These calculated values have been blurred a little, so none is exact

Compound	Symmetry	Case	Theory	Remark	Result
4H-SiC	No. 186	Li_i migration, charge state +1	approximate HSE06 hybrid DFT	-	ΔEm for migration in the (0 0 1) plane 2.14 eV
ordered zinc-blende Si0.5Ge0.5	No. 216	Ar_i migration, charge state 0	approximate r2SCAN meta-GGA	-	Em (3D) 1.11 eV
hcp Ru	No. 194	F_i migration	approximate r2SCAN meta-GGA	-	[0 0 1] migration barrier 0.85 eV
zinc-blende BAs	No. 216	diffusion of B-site Al via B vacancies, charge state -3	approximate r2SCAN meta-GGA	The r2SCAN search in 216 sites also met a path whose top is at only about 3.4 eV	Em (3D) 3.72 eV
ordered Hf0.5Zr0.5O2	No. 7	defect pair of Ga on the Hf site and Al on the Hf site, an ordered alloy	approximate HSE06 hybrid DFT	the host may rearrange around Al_Hf–Ga_Hf(0)	binding energy ((Al_Hf–Ga_Hf)× from Al_Hf× + Ga_Hf×, > 0 is attractive) 1.78 eV
monoclinic HfO2	-	defect pair of Sr on the Hf site and N on the O site	approximate HSE06 hybrid DFT	N_O–Sr_Hf(0) has rearranged away from the named sites; the host may rearrange around N_O–Sr_Hf(0)	charge-state transition level (2+/0) referenced to the VBM 2.51 eV
2H-AlN	-	defect pair of Zn on the Al site and Ti on the Al site	approximate HSE06 hybrid DFT	-	binding energy ((Ti_Al–Zn_Al)× from Ti_Al• + Zn_Al′, > 0 is attractive) 0.78 eV
CuAu-type In0.5Ga0.5As	-	defect pair of an As vacancy and Be on the Ga site, an ordered alloy	approximate HSE06 hybrid DFT	-	binding energy ((Be_Ga–V_As)× from Be_Ga′ + V_As•, > 0 is attractive) 0.76 eV